Estimates from a network trained on simulations (not simulated directly)

* Zr2NbAu (P4/mmm): ML-r2SCAN Im ε_inter at ħω = 2 eV 19.6
* Ba2Ag3In4Al (#115): ML-r2SCAN R(450 nm) 48.3 %
* La8Rh5Pd (#82): ML-r2SCAN E 43.7 GPa
* Ca11AlGa12AgPd12 (#160): ML-r2SCAN magnetic moment per atom 0.000 μB per atom